| compound | space group | case | method | remark | result |
|---|---|---|---|---|---|
| SnS2O5 | Pbcn | V_O | ML-DFT-HSE06 | further charges may be stable | transition level ε(+/0) measured from the VBM 1.29 eV |
| iridium | Fm-3m | S at infinite dilution | ML-DFT-r2SCAN | - | solution enthalpy referenced to the pure solute element 2.83 eV |
| Ga32As8P23N | P-42m | - | ML-DFT-r2SCAN | - | conduction-band effective mass 0.270 m₀ |
| film of antiperovskite Ti3AlC(100) on cubic C(111) | - | - | ML-r²SCAN+rVV10 | this method failed a lab check | work of interfacial separation 5.96 J/m2 |
| BeZn3Te4 | I-42m | - | ML-r²SCANh | without LO-TO splitting | maximum zone-center phonon frequency (no LO-TO splitting) 429 1/cm |
| amorphous Y48Sc22Zr15La15 oxide | - | - | ML-r²SCAN+rVV10 | a learned potential made the glass | density ρ 5.15 g/cm^3 |
| non-crystalline S64As17Sb11Se8 | - | - | ML-DFT-r2SCAN | a learned potential made the glass | static dielectric constant ε0 10.5 |
| La2IrO6 | P212121 | - | ML-DFT-r2SCAN | - | electronic dielectric constant 6.11 |
| As2P4S9 | R-3m | S migration by the interstitial mechanism, path: the easiest | ML-r²SCAN+rVV10 on a learned potential's paths | - | activation barrier for hopping 0.68 eV |
| Ta7Co5 | Cmcm | - | ML-DFT-r2SCAN | - | B0 220 GPa |
| Sb(0001) in contact with NiGe(210) | - | - | ML-r²SCAN+rVV10 | this method failed a lab check | work of separation (WoS) 0.95 J/m2 |
| La4Cu3Zn | Pmm2 | - | ML-DFT-r2SCAN | - | intraband plasma frequency 3.08 eV |